Rough figures, taken from calculations and perturbed at random.

Evaluating the electron barrier height shift for sample 1 of the contact of amorphous Hf0.50Si0.50 on silicon with Si replaced by B at plane 2, site 2 (4 Si neighbours) with approximate HSE06 with spin–orbit coupling gives about 0.5 eV.
For In_i in the a-Ti0.50Si0.50 layer of a contact to Si (site 1, coordination 2 Ti + 9 Si, sample 4), the electron barrier height shift expected from approximate r2SCAN (VASP, relaxed, spin orbit: False) is -0.19 eV.
At the approximate r2SCAN (VASP, relaxed, k points: 4) level, the electron barrier height shift for interstitial C in an amorphous Ti0.50(Si,Ge)0.50 contact film on Si0.5Ge0.5 (site 3, 1 Ti and 2 Ge neighbors, sample 4) is -0.03 eV.
Property: electron barrier height shift; system: Se-doped a-Ti0.50(Si,Ge)0.50/Si0.5Ge0.5 contact sample 13 (dopant on Si site 2, plane 3, coordination: 1 Ge + 3 Si); approximate HSE06 (Ansatz, unrelaxed) value: -0.53 eV.
The approximate HSE06 (Ansatz, unrelaxed, k points: 2) data give the electron barrier height shift for the B impurity occupying Si site 8 in the amorphous Ti0.50Si0.50 contact film on Si (sample 1, neighbouring atoms: 7 Ti and 1 Si) as about -0.11 eV.
Going by approximate HSE06 with spin–orbit coupling, the electron barrier height shift for P for Si in plane 1 (site 1, with 2 Ti, 1 Ge and 3 Si as neighbours) at a contact of amorphous Ti0.50(Si,Ge)0.50 on Si0.5Ge0.5, sample 4 should be -0.1 eV.
The approximate HSE06 with spin–orbit coupling electron barrier height shift for sample 1 of the contact of amorphous Ti0.50Si0.50 on silicon with Si replaced by B at plane 3, site 2 (4 Si neighbours) is 0.3 eV.
As for Ga-doped a-Ni0.50(Si,Ge)0.50/Si0.5Ge0.5 contact sample 1 (dopant on Si site 2, plane 2, coordination: 2 Ge + 2 Si), the electron barrier height shift with approximate HSE06 (Ansatz, unrelaxed) comes out at 0.4 eV.
Entry for the phosphorus impurity occupying germanium site 3 in plane 2, surrounded by 1 Ge and 3 Si, at an amorphous Ti0.33(Si,Ge)0.67 contact on Si0.5Ge0.5 (sample 3): approximate r2SCAN (VASP, unrelaxed) electron barrier height shift = about -0.63 eV.
Approximate r2SCAN (VASP, relaxed) puts the electron barrier height shift for C for Si in the film (site 6, with 6 Ti, 1 Ge and 1 Si as neighbours) at a contact of amorphous Ti0.33(Si,Ge)0.67 on Si0.5Ge0.5, sample 2 at -0.2 eV.
As for the B_Si defect coordinated to 2 Hf and 4 Si at site 4 in plane 2 of Si/a-Hf0.50Si0.50 junction sample 3, the electron barrier height shift with approximate r2SCAN (VASP, unrelaxed, k points: 4, spin orbit: False) comes out at 0.20 eV.
Note on the phosphorus impurity occupying germanium site 3 in plane 2, surrounded by 2 Ge and 2 Si, at an amorphous Ti0.50(Si,Ge)0.50 contact on Si0.5Ge0.5 (sample 9): electron barrier height shift with approximate HSE06 with spin–orbit coupling is about -0.12 eV.
